Estimates, from a fitted model

Columns: ML-estimated band gap [eV]; ML-estimated Young's modulus [gigapascals]; ML-estimated average volume per atom [Å³]
Sr5Hf3F22 = 9.01, 80, 13.61
BaBiTe2.98Se0.02 = 0.33, 45.6, 36.3
SrZnBr4 = 5.20, 25.7, 31.3
Cd0.8In1.35Ga0.75Ag0.1Te4 = 1.24, 39.4, 33.2
Hg0.81Cd0.19Se = 0.52, 40.3, 28.3
Cu0.2Ni0.8TiO3 = 2.37, 214, 10.12
hexagonal W0.95P0.05S2 (P63/mmc) = 2.08, 98, 17.89
NaLaZnSe3 = 2.56, 47.8, 26.1
La0.7Nd2.3Fe5O12 = 2.03, 168, 12.28
Be2Cd3Si3Ge2N10 = 3.70, 272, 10.72
Al0.13In0.87P = 1.68, 88, 24.7
PdS0.5Se1.5 = 0.62, 53, 20.7
Li2Sn0.94Hf0.06S3 = 2.95, 37.3, 21.8
Tl0.92K0.08CeS2 = 1.94, 59, 27.7
Zn0.9Cd0.1Se = 2.52, 71, 23.3
TbSCl = 3.29, 65, 24.2
P21 RbPrGeSe4 = 2.30, 31.5, 30.3
Mn0.58Zn0.42SiN2 = 3.71, 250, 10.74
K1.4Rb0.6PbP4O12 = 4.85, 54, 15.08
TaCu3Se3.88Ga0.12 = 2.33, 53, 22.0
Sr2ZnO2Co2I2 = 1.91, 61, 21.4
Ge1.97Si0.03O3 = 3.84, 66, 14.29
HoBiFe2O6 = 1.83, 168, 11.95
Ba1.95Sr0.05IrNbO6 = 2.00, 200, 13.46
Cr1.9Cu0.1O3 = 2.54, 256, 9.69
monoclinic NdTl3Sb2S8 (C2/c) = 1.59, 37.6, 26.5
Li0.2Zn0.8Ge1.5Ga0.5N3 = 3.21, 238, 11.60
KRhSn2S6 = 1.66, 40.6, 24.6
Hf0.9Ru0.1SiO4 = 3.81, 277, 10.91
trigonal V5Au3N14 (P31m) = 0.94, 115, 12.03
CsGdHgTe3 = 1.83, 29.5, 37.0
Cs2Hg3(SnS4)2 = 2.60, 27.8, 29.4